Surrogate-model predictions

ML-r2SCAN+rVV10 run on Hf(0001)/C49-type TiSi2(111) (remark: this method has passed no lab check, and failed one on pairs that react) finished: ideal work of separation (W_sep) = 3.79 J/m²
ML-r2SCAN+rVV10 run on film of Li2CN2(101) (I4/mmm) on ZnSnO3(11-20) (R3c) finished: separation work = 0.97 J/m²